Within ML-r²SCAN, CaGa<sub>4</sub>Zn<sub>2</sub> in Cmmm is found to have a cohesive energy (E<sub>coh</sub>) of 2.53 eV/atom.
Gd3Y3Sc5Mo in Pc was studied in ML-r²SCAN, where its cohesive energy (E<sub>coh</sub>) equals 4.17 eV/atom.
Within ML-r²SCAN+rVV10, Y2MnAl3 in R-3m is found to have a cohesive energy (E<sub>coh</sub>) of 4.39 eV/atom.
Within ML-r²SCAN+rVV10, FePdTe<sub>2</sub>Y<sub>4</sub> in P-62m is found to have a cohesive energy (E<sub>coh</sub>) of 4.94 eV/atom.
GaInN<sub>4</sub>Zn<sub>3</sub> in Pc was studied in ML-r²SCAN, where its cohesive energy (E<sub>coh</sub>) equals 3.43 eV/atom.
H<sub>3</sub>Ni<sub>2</sub>Sc in I4/mmm was studied in ML-r²SCAN, where its cohesive energy (E<sub>coh</sub>) equals 3.70 eV/atom.
GeLa<sub>2</sub>Pd<sub>8</sub> in Amm2 was studied in ML-r²SCAN, where its cohesive energy (E<sub>coh</sub>) equals 4.82 eV/atom.
Within ML-r²SCAN+rVV10, InTi2Te4 in Fd-3m is found to have a cohesive energy (E<sub>coh</sub>) of 3.89 eV/atom.
Within ML-r²SCAN, RhSc<sub>4</sub>Si<sub>8</sub> in Pmm2 is found to have a cohesive energy (E<sub>coh</sub>) of 5.17 eV/atom.
CdGd<sub>2</sub>Ru in P4/mmm was studied in ML-r²SCAN, where its cohesive energy (E<sub>coh</sub>) equals 4.21 eV/atom.
MnS<sub>2</sub>Sn in Pnma was studied in ML-r²SCAN+rVV10, where its cohesive energy (E<sub>coh</sub>) equals 3.97 eV/atom.
Within ML-r²SCAN, orthorhombic Sc2CuAsSe5 in Cmc2_1, orthorhombic is found to have a cohesive energy (E<sub>coh</sub>) of 4.11 eV/atom.
Within ML-r²SCAN, Ga<sub>6</sub>YZr in P4/mmm is found to have a cohesive energy (E<sub>coh</sub>) of 3.88 eV/atom.
Within ML-r²SCAN, Al<sub>31</sub>C<sub>32</sub>V<sub>64</sub>Zn in P-6m2 is found to have a cohesive energy (E<sub>coh</sub>) of 5.66 eV/atom.
Within ML-r²SCAN, Al<sub>3</sub>Pd<sub>2</sub>Pt<sub>3</sub> in Pmmm is found to have a cohesive energy (E<sub>coh</sub>) of 5.43 eV/atom.
Within ML-r²SCAN, La6RhIrIn2 in R-3 is found to have a cohesive energy (E<sub>coh</sub>) of 4.72 eV/atom.
Br<sub>8</sub>CdZn<sub>3</sub> in R-3m was studied in ML-r²SCAN+rVV10, where its cohesive energy (E<sub>coh</sub>) equals 2.49 eV/atom.
CsAl9Ti2O18 in R-3c was studied in ML-r²SCAN, where its cohesive energy (E<sub>coh</sub>) equals 6.33 eV/atom.
Within ML-r²SCAN, Fr2NaTlF6 in Fm-3m is found to have a cohesive energy (E<sub>coh</sub>) of 3.64 eV/atom.
OsSc<sub>6</sub>Te<sub>2</sub> in P-62m was studied in ML-r²SCAN, where its cohesive energy (E<sub>coh</sub>) equals 4.87 eV/atom.
Within ML-r²SCAN, Co<sub>8</sub>Fe<sub>4</sub>SiSn<sub>2</sub>Zn in P4/mmm is found to have a cohesive energy (E<sub>coh</sub>) of 4.45 eV/atom.
B2SnTe4 in I4 was studied in ML-r²SCAN+rVV10, where its cohesive energy (E<sub>coh</sub>) equals 3.69 eV/atom.
Within ML-r²SCAN, B<sub>6</sub>In<sub>5</sub>NbO<sub>18</sub> in P-1 is found to have a cohesive energy (E<sub>coh</sub>) of 5.82 eV/atom.
Al<sub>3</sub>Cd<sub>2</sub>Fe<sub>8</sub>Zn<sub>9</sub> in Amm2 was studied in ML-r²SCAN, where its cohesive energy (E<sub>coh</sub>) equals 2.87 eV/atom.
Na<sub>4</sub>O<sub>5</sub>U in P-1 was studied in ML-r²SCAN, where its cohesive energy (E<sub>coh</sub>) equals 4.91 eV/atom.
LaMnSb3 in Pbcm was studied in ML-r²SCAN+rVV10, where its cohesive energy (E<sub>coh</sub>) equals 3.93 eV/atom.
BaO<sub>3</sub>Sc in Pm-3m was studied in ML-r²SCAN+rVV10, where its cohesive energy (E<sub>coh</sub>) equals 6.07 eV/atom.
BiPd<sub>4</sub>Sb in C2/m was studied in ML-r²SCAN, where its cohesive energy (E<sub>coh</sub>) equals 3.86 eV/atom.
Within ML-r²SCAN, Ca<sub>4</sub>Cu<sub>3</sub>Ir in Im-3m is found to have a cohesive energy (E<sub>coh</sub>) of 3.51 eV/atom.
Au<sub>2</sub>NSr<sub>4</sub> in I4/mmm was studied in ML-r²SCAN, where its cohesive energy (E<sub>coh</sub>) equals 3.33 eV/atom.
K2Ba4Zn5Pb29 in R3m was studied in ML-r²SCAN+rVV10, where its cohesive energy (E<sub>coh</sub>) equals 2.85 eV/atom.
Within ML-r²SCAN, AgAuInPd in F-43m is found to have a cohesive energy (E<sub>coh</sub>) of 3.49 eV/atom.